Within ML-r2SCAN shifted to the HSE06 gap, Ac1 O6 Ta1 Ti1 (C2) is found to have a refractive index at 589 nm (along c) of 2.07.

Within ML-r2SCAN+rVV10 shifted to the HSE06 gap, Mg3 S2 Se1 (Fdd2) is found to have a refractive index at 589 nm (along c) of 2.09.

Within ML-r2SCAN+rVV10 shifted to the HSE06 gap, H1 S2 Sc1 (Pmn2₁) is found to have a refractive index at 589 nm (along c) of 2.57.

Within ML-r2SCAN+U shifted to the HSE06 gap, O5 Ti2 Zr1 (Cmcm) is found to have a refractive index at 589 nm (along c) of 2.30.

Br5 Cs6 Fr2 I3 (R-3m) was studied in ML-r2SCAN+rVV10 shifted to the HSE06 gap, where its refractive index at 589 nm (along c) equals 1.70.

Al1 Cs2 Li1 P2 (Ibam) was studied in ML-r2SCAN+rVV10 shifted to the HSE06 gap, where its refractive index at 589 nm (along c) equals 2.84.

KAs4O6Cl (P6/mmm) was studied in ML-r2SCAN+rVV10 shifted to the HSE06 gap, where its refractive index at 589 nm (along c) equals 1.82.

F4 Mg1 Pd1 (I4/mcm) was studied in ML-r2SCAN shifted to the HSE06 gap, where its refractive index at 589 nm (along c) equals 1.68.

Within ML-r2SCAN shifted to the HSE06 gap, Cs1 Cu2 H3 (Cmcm) is found to have a refractive index at 589 nm (along c) of 2.47.

Br6 In1 Tl2 Y1 (R3) was studied in ML-r2SCAN+rVV10 shifted to the HSE06 gap, where its refractive index at 589 nm (along c) equals 2.13.

Within ML-r2SCAN shifted to the HSE06 gap, Gd2 Hf1 La2 O12 Po1 Zn2 (C2/c) is found to have a refractive index at 589 nm (along c) of 2.17.

Mn1 O6 Pd2 (P-31m) was studied in ML-r2SCAN shifted to the HSE06 gap, where its refractive index at 589 nm (along c) equals 2.55.

Within ML-r2SCAN shifted to the HSE06 gap, F3 In1 Li3 O3 (R3) is found to have a refractive index at 589 nm (along c) of 1.59.

Within ML-r2SCAN shifted to the HSE06 gap+SOC, As1 Br6 In1 K2 (R3) is found to have a refractive index at 589 nm (along c) of 2.66.

LaSm3Sn2S10 (Pbam) was studied in ML-r2SCAN shifted to the HSE06 gap, where its refractive index at 589 nm (along c) equals 3.05.

Within ML-r2SCAN+rVV10 shifted to the HSE06 gap, Bi1 In3 S6 (P2₁/m) is found to have a refractive index at 589 nm (along c) of 3.19.

Within ML-r2SCAN+rVV10 shifted to the HSE06 gap, I1 Sr1 Te1 Tl1 (R3m) is found to have a refractive index at 589 nm (along c) of 2.55.

Within ML-r2SCAN+U shifted to the HSE06 gap, Br1 O4 P1 U1 (Cmcm) is found to have a refractive index at 589 nm (along c) of 1.99.

Ba2Cu2AmNbO8 (P4/mmm) was studied in ML-r2SCAN+U shifted to the HSE06 gap, where its refractive index at 589 nm (along c) equals 2.28.

Within ML-r2SCAN shifted to the HSE06 gap, BaLa2O4 (Pnma) is found to have a refractive index at 589 nm (along c) of 2.02.

Within ML-r2SCAN+U shifted to the HSE06 gap, Mn4VCuSbO10 (Cm) is found to have a refractive index at 589 nm (along c) of 2.25.

Within ML-r2SCAN shifted to the HSE06 gap, KCs2Zn2F7 (P-3) is found to have a refractive index at 589 nm (along c) of 1.52.

Within ML-r2SCAN shifted to the HSE06 gap, Na2 Nb1 O6 Ta1 (R3) is found to have a refractive index at 589 nm (along c) of 2.04.

Within ML-r2SCAN shifted to the HSE06 gap, As2 Hf3 O3 (Cmc2₁) is found to have a refractive index at 589 nm (along c) of 3.20.

Within ML-r2SCAN+U shifted to the HSE06 gap, ScWS4 (Pna21) is found to have a refractive index at 589 nm (along c) of 3.27.

Within ML-r2SCAN shifted to the HSE06 gap, B9 C1 Ca1 (R-3m) is found to have a refractive index at 589 nm (along c) of 2.92.

B1 Na3 O8 P2 (C2/c) was studied in ML-r2SCAN shifted to the HSE06 gap, where its refractive index at 589 nm (along c) equals 1.54.

Within ML-r2SCAN shifted to the HSE06 gap, F5 K3 O1 Ti1 (I4mm) is found to have a refractive index at 589 nm (along c) of 1.56.

Within ML-r2SCAN+rVV10 shifted to the HSE06 gap, rubidium(I) oxide (R-3m) is found to have a refractive index at 589 nm (along c) of 1.87.

Within ML-r2SCAN+rVV10 shifted to the HSE06 gap, Ge1 Sr2 Te4 (C2/c) is found to have a refractive index at 589 nm (along c) of 3.46.

Within ML-r2SCAN+U+rVV10 shifted to the HSE06 gap, MgNiCIBr5 (Pnnm) is found to have a refractive index at 589 nm (along c) of 2.10.

Bi2 In1 K2 Na1 (Ibam) was studied in ML-r2SCAN shifted to the HSE06 gap+SOC, where its refractive index at 589 nm (along c) equals 3.38.